Estimates, from a fitted model

entry: Hf2 Na2 Pt1 | ML-estimated highest phonon frequency | 240 cm⁻¹
entry: Cs2Hf0.98Re0.02Cl6 | ML-estimated highest phonon frequency | 340 cm⁻¹
entry: Ba0.3Ca0.7Ni2Sb2 | ML-estimated highest phonon frequency | 250 cm⁻¹
entry: C2 Cs1 Zn1 | ML-estimated highest phonon frequency | 1800 cm⁻¹
entry: Ho1 Na3 O3 | ML-estimated highest phonon frequency | 530 cm⁻¹
entry: Sn0.7Mg0.3 | ML-estimated highest phonon frequency | 180 cm⁻¹
entry: B3 Ca4 O18 Pd1 V3 | ML-estimated highest phonon frequency | 1300 cm⁻¹
entry: PtI2 | ML-estimated highest phonon frequency | 200 cm⁻¹